Estimates for ideal, clean interfaces

With surrogate r²SCAN+rVV10, we obtain for a film of K2PdCl4(001) on BaS3(001) an interfacial work of separation of 0.21 J/m².
Calculations on a film of Ac(100) on GaP(110) with surrogate r²SCAN+rVV10 (remark: this method failed a lab check: work of separation) yield an interfacial work of separation of 1.79 J/m².
Calculations on a film of NaScO2(10-14) on cubic CdSe(110) with surrogate r²SCAN+rVV10 yield an interfacial work of separation of 0.41 J/m².
Calculations on a film of MoP(0001) on Ti3O(0001) with surrogate r²SCAN+rVV10 yield an interfacial work of separation of 5.27 J/m².